Neural-network predictions for known or invented materials

| crystal | functional | unrelaxed work of adhesion [J/m^2] |
|---|---|---|
| 1L-WS₂/As(0001) interface | ML-r2SCAN+rVV10 | 0.27 |
| 1L-MoSi₂N₄/Td-MoTe₂ interface | ML-r2SCAN+rVV10 | 0.27 |